Surrogate-model predictions

ML-estimated r2SCAN+rVV10 run on tetragonal V8N(100) covered by monoclinic Pd5B2(201) finished: work of separation per unit area = 4.76 J/m^2
ML-estimated r2SCAN+rVV10 run on cubic SrMg(100) covered by hexagonal PdTe(0001) finished: work of separation per unit area = 2.65 J/m^2
ML-estimated r2SCAN+rVV10 run on cubic SrMg(100) covered by hexagonal NbN(10-10) finished: work of separation per unit area = 2.12 J/m^2
ML-estimated r2SCAN+rVV10 run on Fm-3m Ir(100) on Fm-3m ThN(100) finished: work of separation per unit area = 3.94 J/m^2